Machine-learning estimates, not calculations

compound & symmetry & system & method & remark & result \\
\hline
zinc-blende SiGe & F-43m & complex of Zn substituting for Si and interstitial C at nearest-neighbour separation, an ordered alloy & ML-estimated HSE06 & - & stabilization energy of the pair in Zn_Si(-2) + C_i(0) → Zn_Si–C_i(-2) 0.52 eV \\
α-quartz SiO2 & - & complex of a vacant Si site and an interstitial Cu atom at nearest-neighbour separation & estimated HSE06 & - & energy gain upon v_Si(0) + Cu_i(+1) → v_Si–Cu_i(+1) 2.71 eV \\
cubic BAs & - & complex of a Se atom occupying an As site and the As vacancy & ML-predicted HSE06 & - & stabilization energy of the pair in Se_As(+1) + v_As(-1) → Se_As–v_As(0) 0.97 eV \\
bulk 2H-MoS2 & - & Br interstitial, q = +3 & ML-predicted r2SCAN & - & activation energy for migration 0.99 eV \\
monoclinic HfO2 & P21/c & first-neighbour pair formed by the Ni interstitial and the O monovacancy & ML-predicted HSE06 & shallow levels aren't counted & energy of the 0/-1 transition above the valence band top 4.98 eV \\
bixbyite In2O3 & Ia-3 & Zn on In's site next to interstitial Ni & ML-estimated HSE06 & shallow levels aren't counted & thermodynamic charge transition level (+2/+1) from the valence band 0.06 eV \\
Ge & - & Y_Ge–V_Ge pair in the -2 charge state, diamond-cubic & ML-r2SCAN & - & long-range migration barrier 1.62 eV \\
hexagonal BN & - & Cl_i defect with O occupying one N site as its nearest neighbour & surrogate HSE06 & - & pair binding energy for a Fermi level at the valence band's top -1.57 eV \\
diamond & - & Mg on C's site next to interstitial Co & estimated HSE06 & shallow levels aren't counted & (+1/0) level measured from the valence band maximum 1.6 eV \\
rutile SnO2 & P42/mnm & Zn substituting for Sn directly beside an extra F atom between lattice sites & surrogate HSE06 & shallow levels aren't counted & 0/-1 charge-state transition energy above the VBM 0.92 eV \\
β-Ga2O3 & - & C_O-W_Ga complex & ML-estimated HSE06 & shallow levels aren't counted & ε(+2/+1) − E_V 2.02 eV \\
zinc-blende AlAs & - & Mg on Al's site next to a vacancy of As & ML-HSE06 & shallow levels aren't counted & transition level above valence band (0/-1) 1.61 eV \\
tetragonal SrTiO3 & I4/mcm & Ag_Ti-Ta_Ti pair & estimated HSE06 & shallow levels aren't counted & 0/-2 charge-state transition energy above the VBM 1.27 eV \\
CuAu-I ordered InGaAs2 & P-4m2 & substitutional Li on the Ga site paired with substitutional Be on the In site at nearest-neighbour distance, an ordered alloy & ML-HSE06 & - & fixed-charge binding energy (q = 0) 0.32 eV \\
wurtzite GaN & - & N at an interstitial site paired with a single Te atom replacing N at nearest-neighbour distance & ML-predicted HSE06 & shallow levels aren't counted & transition level above valence band (+1/0) 1.7 eV \\
ZrSiO4 & I41/amd & 0 state of S(O) diffusing via V(O), zircon-type & ML-predicted HSE06 & - & rate-limiting migration barrier 4.12 eV \\
beta-Si3N4 & P63/m & Sn_Si-Cr_i pair & ML-estimated HSE06 & - & binding energy (positive if they attract) (Fermi level at the valence band's top) 0.12 eV \\
rhombohedral LaAlO3 & - & 1NN complex of a single Ag atom replacing Al with the Zr_Al substitutional defect & estimated HSE06 & shallow levels aren't counted & energy of the 0/-1 transition above the valence band top 1.33 eV \\
Ta & Im-3m & Sr on the Ta site paired with a Ta vacancy, bcc & estimated r2SCAN & - & diffusion barrier 1.25 eV \\
wurtzite AlN & - & single Ni interstitial next to substitutional Mg on the Al site & ML-estimated HSE06 & - & binding energy with the Fermi level at the valence band's top 0.86 eV \\
alpha-quartz GeO2 & P3121 & nearest-neighbor pair of a vacancy on the germanium site and a germanium vacancy & surrogate HSE06 & - & binding energy (positive if they attract) (Fermi level at the conduction band's bottom) -3.55 eV \\
diamond cubic Si & - & Pt-on-Si substitution with interstitial Mn as its nearest neighbour & ML-predicted HSE06 & - & binding energy of the neutral pair 1.57 eV \\
HfSiO4 & - & P interstitial carrying total charge +1, zircon-type & surrogate r2SCAN & - & kinetic barrier to long-range diffusion 1.11 eV \\
HfZrO4 & Pc & complex of Mg at a Hf site and a vacant Zr site, an ordered alloy & surrogate HSE06 & - & binding energy when E_F lies at the host's own trapped hole's level 1.09 eV \\